# Output of a DFT surrogate for materials that may not exist

Within ML-DFT (r2SCAN), tetragonal ordered In$_{0.75}$Ga$_{0.25}$Pt$_3$ (P4/mmm, tetragonal) is found to have a Drude plasma energy ħΩ_p of 3.96 eV.
Within ML-DFT (r2SCAN), hexagonal Ba$_3$Sr$_3$La$_4$In$_5$Ga$_{12}$ (P6/mmm, hexagonal) is found to have a Drude plasma energy ħΩ_p of 2.34 eV.